According to ML-HSE06, Mg2AsSe4I5 (space group P-1, #2) has an estimated VBM–CBM gap of 2.0 eV. According to ML-HSE06, Ca3GeTe4 (space group P-62c, #190) has an estimated VBM–CBM gap of 1.7 eV.